Predictions of a model fitted to DFT for possibly hypothetical materials (not first-principles results):

| formula | space group | method | static dielectric constant |
|---|---|---|---|
| lithium cerium yttrium sulfide (Li$_{26}$Ce$_3$YS$_{21}$) | P$\bar{4}$2m | ML-r2SCAN and r2SCAN+rVV10 | 11.2 |
| Ta$_3$SbMo$_6$O$_{28}$ | R$\bar{3}$m | ML-r²SCAN | 17.7 |